# Properties predicted by machine learning for materials that may not exist

crystal; space group; method; universal anisotropy index A^U
ZnMgP14; Pnma; ML-DFT-r2SCAN; 1.61
hexagonal Ga3 Ge2 Mg3 Pt1; P-62m; ML-DFT-r2SCAN; 0.199
monoclinic Ge2 Sc1 Y1 Zn3; Cm; ML-DFT-r2SCAN; 0.278
monoclinic Al1 Ba8 In2; C2/m; ML-DFT-r2SCAN; 0.67
monoclinic Al3 Ga1 Ge4 Te12; P2/m; ML-r2SCAN+rVV10; 2.20
HfBe12PbO16; P63/mcm; ML-DFT-r2SCAN; 0.144
triclinic Ag2 Nb4 O19 S4; P-1; ML-DFT-r2SCAN; 2.18
trigonal Au1 Pd3 Sn2 Y2; P3m1; ML-DFT-r2SCAN; 0.073
hexagonal Co1 Pt3 Y2; P6/mmm; ML-DFT-r2SCAN; 0.47
tetragonal Gd3 In2; P4/nmm; ML-DFT-r2SCAN; 0.81
tetragonal Ag2 Hf1 Rh4 Te1; P4/mmm; ML-DFT-r2SCAN; 1.42
La4ZnIn3; P4/mmm; ML-DFT-r2SCAN; 2.12
cubic B4 N1 Ni2 Zr9; Fd-3m; ML-DFT-r2SCAN; 0.034
hexagonal As1 C2 Se1 Tc4; P-6m2; ML-DFT-r2SCAN; 0.35
YNi2Ga; Pnma; ML-DFT-r2SCAN; 0.69
CeCo4Cd; F-43m; ML-DFT-r2SCAN; 0.97
triclinic C6H4BaSe2O5; P-1; ML-r2SCAN+rVV10; 3.8
monoclinic Ba8 Cu1 In2; C2/m; ML-DFT-r2SCAN; 0.71
triclinic Be1 Ir1 O12 Ra3 Te1; P1; ML-DFT-r2SCAN; 0.84
monoclinic Ge1 Sc2; C2/m; ML-DFT-r2SCAN; 0.43
AlCo5O8; F-43m; ML-DFT-r2SCAN; 0.32
La3PdAg2; Cmmm; ML-DFT-r2SCAN; 0.280
tetragonal N1 Ni1 Sn1 Y1; P4/nmm; ML-DFT-r2SCAN; 0.66
Ba3TlNi2O9; P63/mmc; ML-DFT-r2SCAN; 0.39
monoclinic As1 O2 Se1 Y4; P2/m; ML-r2SCAN+rVV10; 0.49
FrAsTeO6; P312; ML-DFT-r2SCAN; 4.1
Sr3AsO6; P21/c; ML-DFT-r2SCAN; 0.53
orthorhombic Lu2 Mn1 O4; Cccm; ML-r2SCAN+U; 1.31
orthorhombic Ga1 Mn1 Ni1; Cmmm; ML-DFT-r2SCAN; 1.30
MnNb4CoGe3W6; Pbcm; ML-DFT-r2SCAN; 0.127
monoclinic In2 Ir16 Rh3 Y1; P2/m; ML-DFT-r2SCAN; 0.30
tetragonal I1 Na1 O4; I4_1/a; ML-DFT-r2SCAN; 0.42